Estimates from a network trained on simulations for real and hypothetical materials (not calculations)

BaAg₂SnSeS₃ (P1) (temp. 300 K) was studied in ML-r²SCAN+rVV10, where its v_median of heat-carrying phonons equals 1.58 km s⁻¹.
Fr₃Er₂Br₉ (R-3c) (temp. 300 K) was studied in ML-r²SCAN+rVV10, where its v_median of heat-carrying phonons equals 1.116 km s⁻¹.
Rb₂NaAsO₄ (Cmc2₁) (temp. 300 K) was studied in ML-r²SCAN, where its v_median of heat-carrying phonons equals 1.87 km s⁻¹.
CoZnGaSe₃ (Pmm2) (temp. 300 K) was studied in ML-r²SCAN, where its v_median of heat-carrying phonons equals 2.15 km s⁻¹.